Estimates, from a fitted model

compound | ML-estimated static dielectric constant
PdPt2PbO6, 15.9
RbBaF3 [Pm-3m], 8.6
Li11Nd0.24La11.76Fe3O28, 27.4
Sr4PrB3Te10, 12.6
Rb6EuBr20Os3, 6.7
Y2Ru3O9, 16.8
TaTiInO6, 36.9
BiSbTeS2 [R-3m], 165
Ca2MgPb2O7, 16.3
Ba0.98Mg0.02S [Fm-3m], 12.0
Sr3HoTa3O12, 28.2
Br5Sb, 6.0
Ti2NiZnO6, 21.2
CuAl0.8Ba0.2C2, 12.4
SmHSe, 17.4
Sr3Zr3WO12, 28.7
Rb2Ge3PbO9, 9.5
Ca3CdO4, 13.0
SrTi2CuO6, 82
Sr3CaNb3AlO13, 36.6
NaBC, 13.4
InAlF6, 5.5
Ni14Te5O24, 10.1
Ca4.5Sr0.5NbN5, 16.4